Surrogate-model predictions

4H-SiC, Zn on Si's site next to interstitial O
functional: surrogate HSE06
stabilization energy of the pair in Zn_Si(-1) + O_i(0) → Zn_Si–O_i(-1): 1.14 eV

B1 MgO, Hf on Mg's site next to Mn on Mg's site
functional: estimated HSE06
remark: shallow levels aren't counted
thermodynamic +3/+2 level above the valence band: 1.47 eV

GaP, interstitially diffusing Ge in the +2 charge state, zinc-blende
functional: estimated HSE06
rate-limiting migration barrier: 1.43 eV

zinc-blende GaAs, Sr substituting Ga and migrating via a Ga vacancy [-4]
functional: estimated HSE06
migration barrier: 2.4 eV

bixbyite In2O3, first-neighbour pair formed by the F_O substitutional defect and Re on the In sublattice
functional: ML-estimated HSE06
binding energy (Fermi level at the conduction band's bottom): -0.26 eV

zincblende AlAs (F-43m), migration of the vanadium interstitial, singly positive
functional: estimated r2SCAN
migration barrier: 1.26 eV

monoclinic HfO2 (P21/c), nearest-neighbor pair of a Cu interstitial and P at an O site
functional: surrogate HSE06
binding energy of the -2 complex: 0.7 eV

β-Ga2O3, Mo on Ga's site next to interstitial H
functional: surrogate HSE06
remark: shallow levels aren't counted
ε(+4/+3) − E_V: 1.08 eV

WSe2, interstitial Au atoms [-1], bulk 2H
functional: ML-estimated r2SCAN
energy barrier for diffusion (excluding formation): 1.14 eV

alpha-Al2O3, complex of the Si-on-O substitution and the La_Al substitutional defect at nearest-neighbour separation
functional: surrogate HSE06
remark: shallow levels aren't counted
transition level below conduction band (+2/0): 4.65 eV

monoclinic ZrO2 (P21/c), single Mg atom replacing Zr with Lu on the Zr sublattice as its nearest neighbour
functional: ML-HSE06
binding energy associated with Lu_Zr(-1) + Mg_Zr(0) → Lu_Zr–Mg_Zr(-1): 0.4 eV

low quartz (SiO2), V_Si-Cr_i pair
functional: estimated HSE06
association energy for v_Si(-3) + Cr_i(0) → v_Si–Cr_i(-3): 4.53 eV